# Approximate values from a learned model for real and hypothetical materials (not calculations)

[ML-DFT (r2SCAN)] BaIr(BO3)2 [No. 148]: S-wave velocity VS = 2.53 km s⁻¹
[ML-DFT (r2SCAN)] Ti3GaN2 [No. 194]: S-wave velocity VS = 4.96 km s⁻¹
[ML-DFT (r2SCAN)] Zn4IrIn3 [No. 123]: S-wave velocity VS = 1.64 km s⁻¹
[ML-DFT (r2SCAN)] NaMgInF6 [No. 102]: S-wave velocity VS = 2.80 km s⁻¹
[ML-DFT (r2SCAN)] Ba2AgAuP2 [No. 187]: S-wave velocity VS = 2.32 km s⁻¹
[ML-DFT (r2SCAN)] SrRhIrSi2 [No. 47]: S-wave velocity VS = 3.17 km s⁻¹
[ML-DFT (r2SCAN)] La2Rh3CuGa4 [P-4m2]: S-wave velocity VS = 1.41 km s⁻¹
[ML-DFT (r2SCAN)] La2Mg11Ti11Hg2 [P63/mcm]: S-wave velocity VS = 2.89 km s⁻¹
[ML-DFT (r2SCAN)] BaSr2SiO5 [P-1]: S-wave velocity VS = 2.96 km s⁻¹
[ML-r²SCAN+U] Fe2MoO6 [P42/mnm]: S-wave velocity VS = 4.22 km s⁻¹
[ML-DFT (r2SCAN)] Sc3Zn4Si2 [No. 12]: S-wave velocity VS = 3.70 km s⁻¹
[ML-DFT (r2SCAN)] Ce2Ni5Zn2 [No. 166]: S-wave velocity VS = 2.25 km s⁻¹
[ML-r²SCAN+U] ScTc4O8 [R-3]: S-wave velocity VS = 3.39 km s⁻¹
[ML-DFT (r2SCAN)] KSeH [No. 11]: S-wave velocity VS = 1.57 km s⁻¹
[ML-DFT (r2SCAN)] CaCuSb [No. 62]: S-wave velocity VS = 2.64 km s⁻¹
[ML-DFT (r2SCAN)] BaLaPd4Sn2 [No. 187]: S-wave velocity VS = 1.78 km s⁻¹